Neural-network predictions for real and hypothetical materials (not simulated directly)

| Crystal | Space group | System | Functional | Remark | Result |
|---|---|---|---|---|---|
| MgIr2Ga | I4/mmm, No. 139 | - | ML-r²SCAN | - | 66 component of the elastic stiffness tensor in Voigt notation 108.7 GPa |
| Re2FePd | P-6m2, No. 187 | - | ML-r²SCAN | - | cohesive energy per atom 5.88 eV/atom |
| Ba9Al2Ge4P8S4 | I4/mmm, No. 139 | - | ML-r²SCAN | - | abs. cross section per particle volume (small sphere in water, 400–700 nm) 9.01 μm²/μm³ |
| Ta4V2Rh5 | Ibam, No. 72 | - | ML-r²SCAN | - | imaginary part of the dielectric constant due to interband transitions at 1 eV 46.6 |
| Ta2Pd4ZnIn | P-3m1, No. 164 | - | ML-r²SCAN | - | reflectance (λ = 650 nm) 47.0 % |
| SrLa2Mn2O7 | I4mm, No. 107 | - | ML-r²SCAN+U | - | spin polarization at the Fermi level 100 % |
| half-Heusler ZrIrSb | - | C_Sb center, in the growth regime where the defect forms most readily | ML-r²SCAN with HSE06 band edges | further charges may be stable | energy of formation for net charge -1 with the electron chemical potential at the VBM 5.98 eV |
| Li2Ta2SO5 | Pnma | - | ML-r²SCAN | - | density of states effective mass for electrons 1.78 m0 |